Q: What does ML-r2SCAN give for triclinic Cs4CuTeO6 in P-1, no. 2 (at 300 K)?
A: The lattice thermal conductivity κ<sub>l</sub> in the absence of isotopic disorder is 0.95 W/(m K).

Task: estimate the ML-r2SCAN result for Na<sub>2</sub>GeIr<sub>2</sub>S<sub>6</sub> in C2/m (at 300 K).
Answer: lattice thermal conductivity κ<sub>l</sub> in the absence of isotopic disorder 5.1 W/(m K)

Q: What does ML-r2SCAN give for CaAg<sub>2</sub>SnS<sub>4</sub> in P-42m (at 300 K)?
A: The lattice thermal conductivity κ<sub>l</sub> in the absence of isotopic disorder is 0.67 W/(m K).

Q: What does ML-r2SCAN give for BiGa<sub>2</sub>YO<sub>6</sub> in P3<sub>1</sub>21?
A: The isotopically pure average lattice thermal conductivity at 300 K (r2SCAN, BTE) is 1.73 W/(m K).

Q: What does ML-r²SCAN+rVV10 give for Ge3Bi2Te6Se3 in P21212 (at 300 K)?
A: The lattice thermal conductivity κ<sub>l</sub> in the absence of isotopic disorder is 0.52 W/(m K).

Q: What does ML-r2SCAN give for La<sub>3</sub>Mg<sub>2</sub>Al<sub>3</sub>O<sub>11</sub> in Cmc2<sub>1</sub>?
A: The isotopically pure average lattice thermal conductivity at 300 K (r2SCAN, BTE) is 3.08 W/(m K).

Task: estimate the ML-r²SCAN+rVV10 result for TiSnSe<sub>3</sub> in Pnma (at 300 K).
Answer: lattice thermal conductivity κ<sub>l</sub> in the absence of isotopic disorder 1.25 W/(m K)

Q: What does ML-r2SCAN give for Cd2NbSbO7 in Imma (at 300 K)?
A: The lattice thermal conductivity κ<sub>l</sub> in the absence of isotopic disorder is 2.22 W/(m K).

Task: estimate the ML-r²SCAN+U result for Ca<sub>2</sub>CuTaO<sub>6</sub> in P31m (at 300 K).
Answer: lattice thermal conductivity κ<sub>l</sub> in the absence of isotopic disorder 4.2 W/(m K)

Task: estimate the ML-r2SCAN result for NaGe<sub>2</sub>P<sub>3</sub> in Cmc2<sub>1</sub> (temperature: 300).
Answer: isotopically pure average lattice thermal conductivity at 300 K (r2SCAN, BTE) 4.2 W/(m K)

Task: estimate the ML-r2SCAN result for Sr2SeS in P4/mmm (at 300 K).
Answer: lattice thermal conductivity κ<sub>l</sub> in the absence of isotopic disorder 9.5 W/(m K)

Q: What does ML-r2SCAN give for SnGe5Si4 in P1?
A: The isotopically pure average lattice thermal conductivity at 300 K (r2SCAN, BTE) is 33 W/(m K).

Q: What does ML-r²SCAN+rVV10 give for Tl<sub>2</sub>Pt<sub>5</sub>S<sub>6</sub> in P2<sub>1</sub>/c?
A: The isotopically pure average lattice thermal conductivity at 300 K (r2SCAN, BTE) is 2.10 W/(m K).

Q: What does ML-r²SCAN+U give for FeCoSbO<sub>6</sub> in Pma2 (at 300 K)?
A: The lattice thermal conductivity κ<sub>l</sub> in the absence of isotopic disorder is 16.6 W/(m K).

Q: What does ML-r²SCAN+rVV10 give for CrSbO<sub>3</sub> in P2<sub>1</sub>/m (at 300 K)?
A: The lattice thermal conductivity κ<sub>l</sub> in the absence of isotopic disorder is 14.2 W/(m K).

Task: estimate the ML-r2SCAN result for NaNbO2 in P63/mmc (at 300 K).
Answer: lattice thermal conductivity κ<sub>l</sub> in the absence of isotopic disorder 33 W/(m K)

Task: estimate the ML-r2SCAN result for Pt3O3N2 in Cm (at 300 K).
Answer: lattice thermal conductivity κ<sub>l</sub> in the absence of isotopic disorder 71 W/(m K)

Q: What does ML-r2SCAN give for nickel orthovanadate (Ni<sub>3</sub>V<sub>2</sub>O<sub>8</sub>) in P-1 (at 300 K)?
A: The lattice thermal conductivity κ<sub>l</sub> in the absence of isotopic disorder is 7.4 W/(m K).

Q: What does ML-r²SCAN+rVV10 give for Sr2CdAsP in Cmc21 (at 300 K)?
A: The lattice thermal conductivity κ<sub>l</sub> in the absence of isotopic disorder is 2.24 W/(m K).

Task: estimate the ML-r²SCAN+rVV10 result for Rb<sub>3</sub>BTe<sub>3</sub> in P2<sub>1</sub>/c (at 300 K).
Answer: lattice thermal conductivity κ<sub>l</sub> in the absence of isotopic disorder 0.314 W/(m K)

Task: estimate the ML-r2SCAN result for Rb2SnCl6 in P-3m1 (temperature: 300).
Answer: isotopically pure average lattice thermal conductivity at 300 K (r2SCAN, BTE) 0.50 W/(m K)

Task: estimate the ML-r2SCAN result for Al2SeO6 in Pnnm (temperature: 300).
Answer: isotopically pure average lattice thermal conductivity at 300 K (r2SCAN, BTE) 28.9 W/(m K)

Q: What does ML-r²SCAN+rVV10 give for CuGe<sub>3</sub>SbTe<sub>5</sub> in R3m?
A: The isotopically pure average lattice thermal conductivity at 300 K (r2SCAN, BTE) is 1.30 W/(m K).

Q: What does ML-r2SCAN give for Bi11SbF36 in C2 (at 300 K)?
A: The lattice thermal conductivity κ<sub>l</sub> in the absence of isotopic disorder is 0.83 W/(m K).